According to ML-r2SCAN+rVV10, the antimony(0001)/delafossite-type PdCoO2(01−12) interface (remark: this method failed a lab check) has an ideal work of separation of 0.84 J/m^2. According to ML-r2SCAN+rVV10, ThBaRb2Se4 in P2/m has a m_h* of 1.22 m_0. At the ML-r2SCAN level, the a-ZrO2–Tl3In interface (remark: a learned potential made the glass; this method failed a lab check) shows an effective metal work function of 3.90 eV. At the ML-r2SCAN level, NbNdCa2O6 in P2_1/c shows a modulus of rigidity of 70 GPa. According to ML-r2SCAN with HSE06's shift, amorphous hafnium aluminum niobium oxide (Al/(Hf+Al+Nb) = 0.19, Nb/(Hf+Al+Nb) = 0.04) (remark: a learned potential made the glass; this method failed a lab check) has a predicted Tauc gap of 4.75 eV. At the ML-r2SCAN with hybrid band edges level, amorphous La0.8P0.2O1.7 on monolayer WSe2 (remark: a learned potential made the glass; this method failed a lab check) shows a conduction-edge offset (barrier for electrons) of 3.16 eV. At the ML-r2SCAN level, Cu2In3Sn in P4/nmm shows a bare plasma frequency ω_pl of 7.21 eV. According to ML-r2SCAN+rVV10 with HSE06 band edges, cubic YbIn(111)/trigonal SrMg2As2(0001), lattice match 2 (remark: this method failed a lab check) has an n-type barrier height of 0.65 eV. According to ML-r2SCAN+rVV10, CeYMgSe4 in Pnma has a heat of formation of -1.98 eV/atom. According to ML-r2SCAN, Zr5Ti5GeTePb6 in P6_3/mcm has a heat of formation of -0.42 eV/atom. At the ML-r2SCAN+rVV10 level, LaGaO3 in Pnma shows a static relative permittivity of 25.2. At the ML-RPBE level, a (010)-oriented surface of Ta4FeCoO12 in Cmmm shows a N adsorption energy (RPBE) of 1.84 eV. According to ML-HSE06, BaCr2(PO4)2 in P-1 has a high-frequency dielectric constant ε_∞ of 2.91. According to ML-r2SCAN+rVV10, hexagonal PtSn(10-11)/cubic lead sulfide (100) (remark: this method failed a lab check) has an ideal work of separation of 1.22 J/m^2. According to ML-r2SCAN, amorphous Al71Se17Ta12 oxide (remark: a learned potential made the glass) has a per-atom formation energy of -2.87 eV/atom. According to ML-r2SCAN, amorphous Te41Sr38Y21 oxynitride with 20% N (remark: a learned potential made the glass) has a predicted E_g including tail states of 2.41 eV.